Estimates for ideal, clean interfaces

Task: estimate the ML-r2SCAN+rVV10 result for the tetragonal Zr₉S₂(001)/tetragonal Ca₄P₂O(001) interface (remark: this method failed a lab check: work of separation).
Answer: ideal work of separation (W_sep) 1.76 J m⁻²